ML estimates for known or invented materials (not simulated directly):

hexagonal SrAg₅(112̄1) on tetragonal yttrium pyrogermanate (001)
functional: ML-r²SCAN+rVV10
remark: this method failed a lab check
separation work: 1.12 J m⁻²

Ca₃GeO(210) slab [Pm3̄m, #221], from the bulk band edges
functional: ML-HSE06
IP: 2.68 eV

orthorhombic indium oxyfluoride (101) on orthorhombic zinc orthostannate (100) [spinel (110)]
functional: ML-r²SCAN+rVV10
remark: this method failed a lab check
separation work: 1.60 J m⁻²

BSc₁₆Se₃₂Sn₇ [P4̄3m, #215]
functional: ML-HSEsol
formation enthalpy: -1.40 eV atom⁻¹